These calculated values have been blurred a little, so none is exact.

Based on approximate r²SCAN (VASP, relaxed), the ΔE<sub>seg</sub> (bulk reference) for Se substituting for Si in plane 2 (site 2, 4 Si neighbors) at the a-Ni<sub>0.50</sub>Si<sub>0.50</sub>/Si interface, sample 4 is estimated at about -1.5 eV.
According to approximate HSE, the E(N site, bulk GaN) − E(main interface site) for Sb in place of N at the interface of In0.25Ga0.75N on GaN(0001) (2.85×10¹⁴ per cm²) equals 0.66 eV.
Approximate r²SCAN+rVV10 | Pnnm CuSe2(101) on P-4m2 CdZnTe2(001) [zincblende (100)] (remark: this method failed a lab check: work of separation) | ideal work of separation | 0.11 J m⁻²
The approximate HSE band offset CBM(Si<sub>0.5</sub>Ge<sub>0.5</sub>) − CBM(Si) for the interface of Si<sub>0.5</sub>Ge<sub>0.5</sub> grown on (110) silicon (remark: the alloy is an ordered stand-in) is -0.1 eV.
Using approximate HSE, we find that the metastable (0/-1) charge transition level below the CBM for a nearest-neighbor Y<sub>Hf</sub>–H<sub>i</sub> pair in o-HfO<sub>2</sub> (Pca2<sub>1</sub>, no. 29) is 0.0 eV.
Our approximate r²SCAN estimate of the (+1/0) charge transition level above the VBM for a nearest-neighbor Al<sub>Hf</sub>–Zr<sub>Hf</sub> pair in ferroelectric orthorhombic HfO<sub>2</sub> is -0.02 eV.
Q: What is the approximate r²SCAN segregation energy per defect for a Σ11(113) grain boundary in Rh with P in hole 2? A: about -0.7 eV.
We consider a nearest-neighbor N<sub>O</sub>–N<sub>O</sub> pair in anatase (TiO<sub>2</sub>) (remark: a level of N_O–N_O may be missing), for which the approximate r²SCAN (+2/-2) charge transition level above the VBM is 2.0 eV.
The value we adopt for the approximate PBE0 pairing energy (energy released on pairing) for V<sub>Al</sub>′′′ + H<sub>i</sub><sup>•</sup> ⇌ (V<sub>Al</sub>-H<sub>i</sub>)′′ of a nearest-neighbor V<sub>Al</sub>–H<sub>i</sub> pair in wurtzite AlN (P6<sub>3</sub>mc, no. 186) (remark: v_Al can rearrange into a lower defect) is about 4.80 eV.
Approximate r²SCAN puts the formation energy ΔE<sub>f</sub> per vacancy for vacancy-mediated chromium diffusion on the niobium sublattice in Nb (Im-3m, no. 229, bcc) at about 2.4 eV.
The approximate r²SCAN+rVV10 with HSE06 band edges value of the band offset CBM(BN) − CBM(CuBS<sub>2</sub>) for the zinc-blende BN (100)/CuBS<sub>2</sub> (101) heterojunction is about 0.16 eV.
